Estimated by a model fitted to DFT

We ran ML-estimated r2SCAN+rVV10 on the monoclinic Ga<sub>2</sub>O<sub>3</sub>(100)/cubic CsAu(100) interface and found that its work of separation is 0.57 J/m². When the hexagonal Hf<sub>5</sub>Al<sub>3</sub>N(10-10)/cubic RuSi(110) interface is calculated with ML-estimated r2SCAN+rVV10 (remark: this method failed a lab check: work of separation), the work of separation is 4.04 J/m². We ran ML-estimated r2SCAN+rVV10 on the cubic GdSb(100)/tetragonal BaTiO<sub>3</sub>(100) interface (remark: this method failed a lab check: work of separation) and found that its work of separation is 1.66 J/m². We ran ML-estimated r2SCAN+rVV10 on Fd-3m ZnAl2O4(110) on R32 Ga7Te10(01-12) and found that its work of separation is 0.9 J/m².